# Properties predicted by machine learning (not first-principles results)

[ML-r²SCAN+rVV10] monoclinic UO2(C3H12N2)(TeO4)2·H2O [P2/c, monoclinic]: estimated bandgap energy = 2.82 eV
[ML-r²SCAN] MgPd2ZnGa [P21/m]: Drude plasma frequency = 5.83 eV
[ML-r²SCAN+rVV10 with HSE06 band edges] Sc2GeS4 [Fd-3m], Sc on Ge's site, in the growth that favours it most (remark: further charges may be stable): formation energy (EF = Eg/2) = 0.98 eV
[ML-r²SCAN with hybrid band edges] WSe2 monolayer/amorphous Hf0.9Lu0.1O1.95 interface (remark: a learned potential made the glass; this method failed a lab check): Ec(Hf0.9Lu0.1O1.95) - Ec(WSe2) = 1.63 eV
[ML-r²SCAN+rVV10 with HSE06 band edges] TiAl(101) on YVO4(100) (zircon structure): barrier height ΦBn = 0.28 eV
[ML-r²SCAN] hexagonal ScB2 [P6/mmm, hexagonal], (20-21)-oriented surface: E_surf = 2.82 J/m^2
[an ML model of the study of adsorption in HSE06 (starting from r²SCAN's structures)] monoclinic Sr8RhPt2 [C2/m, monoclinic], (11-1)-oriented surface: HSE06-calculated chlorine adsorption energy ΔE_Cl = -2.95 eV
[ML-r²SCAN+rVV10] amorphous Sn44Si24In19W13 oxide (remark: a learned potential made the glass): Young's modulus (Y) = 89 GPa
[an ML model of the study of adsorption in HSE06+D4 (starting from r²SCAN's structures)] CuNiC [P-62m], (10-10) surface: adsorption energy ΔE_S calculated with HSE06+D4 = -1.63 eV
[ML-r²SCAN] Hf2BaNi4Bi4 [I-42m]: bulk modulus K = 84 GPa
[ML-r²SCAN] orthorhombic Mn4Pd5Ag [Pmmm, orthorhombic], (111)-oriented surface: work function = 4.43 eV
[ML-r²SCAN with HSE06's shift] Si-Mg-O-N glass (cation ratio Si:Mg = 72:28, N/(N+O) = 0.55) (remark: a learned potential made the glass; this method failed a lab check): estimated Tauc-plot optical bandgap = 4.98 eV
[ML-r²SCAN] CaY on amorphous HfSiO4 (remark: a learned potential made the glass; this method failed a lab check): effective work function = 3.64 eV
[ML-r²SCAN] tetragonal LiPt2AsS4 [I-4, tetragonal]: electronic contribution to the dielectric constant from r2SCAN = 11.9
[ML-r²SCAN+rVV10] monoclinic Sn3H27C4N8Cl9 [P21/m, monoclinic]: mh = 4.5 m_e
[ML-HSE06] rhombohedral La2FeMn6Rh7O24 [R-3, rhombohedral]: estimated bandgap energy = 1.96 eV
[ML-r²SCAN] monoclinic Sr3AlWN5 [P21, monoclinic]: G = 40.9 GPa
[ML-r²SCAN+rVV10] tetragonal ZnCd4Se5 [I-4, tetragonal], (310)-oriented surface: E_surf = 0.57 J/m^2
[ML-r²SCAN+rVV10] two-layer SbS2O5(OH) (remark: this method failed a lab check): separation energy per unit area = 0.300 J/m^2
[ML-r²SCAN] tetragonal ThFe2GeSn [I4mm, tetragonal]: estimated bandgap energy = 0.00 eV
[ML-r²SCAN+rVV10 with HSE06 band edges] film of cubic ScPt3(100) on cubic RbI(100) (remark: this method failed a lab check): barrier height ΦBn = 1.87 eV
[ML-HSE06 with spin–orbit coupling] ZnMgS (Zn fraction 0.0625)/In0.5Al0.3125Ga0.1875P on a (001) GaAs substrate (remark: this method failed a lab check): Ev(Zn0.0625Mg0.9375S) - Ev(In0.5Al0.3125Ga0.1875P) = -1.90 eV
[ML-r²SCAN] Li2Ti3Pt2PdIn3 [I-4m2], (001) surface: E_surf = 1.65 J/m^2
[ML-r²SCAN+U] triclinic TaVNi2Bi2O10 [P-1, triclinic]: mh = 4.5 m_e
[ML-r²SCAN] rhombohedral Y2CoNi3 [R-3m, rhombohedral], neutral vacant nickel site, Ni-rich conditions: formation energy = 1.64 eV
[ML-r²SCAN with HSE06 band edges] GaAl3N4 [P-43m], Si on Ga's site (remark: further charges may be stable): transition level ε(1+/0) measured from the VBM = 4.58 eV
[ML-r²SCAN] Na4Rh3VS8 [R-3m]: estimated bandgap energy = 0.40 eV
[ML-r²SCAN+rVV10] CoAl(110) on WO3(−101) (monoclinic tungsten trioxide structure) (remark: this method failed a lab check): interface separation energy = 0.92 J/m^2
[ML-HSE06 with spin–orbit coupling] SiGe (Ge fraction 0.8125)/Si0.8125Ge0.09375Sn0.09375 on a (110) GaAs substrate (remark: this method failed a lab check): Ec(Si0.8125Ge0.09375Sn0.09375) - Ec(Si0.1875Ge0.8125) = -0.28 eV
[ML-DD-RSH-CAM] chalcopyrite-type ZnSnSb2, tin-on-antimony antisite (remark: further charges may be stable): transition level ε(0/1−) measured from the VBM = 0.03 eV
[ML-r²SCAN] amorphous SiO2/HfO2 with an oxide layer of 50% Al and 50% V, at 3.6×10¹⁴ cations/cm² (remark: a learned potential made the glass; this method failed a lab check; the HfO2 is largely crystalline): gate threshold voltage shift = 0.029 V
[ML-r²SCAN+rVV10] BiLaOx glass (Bi:La = 54:46) (remark: a learned potential made the glass): Young's modulus (Y) = 50.1 GPa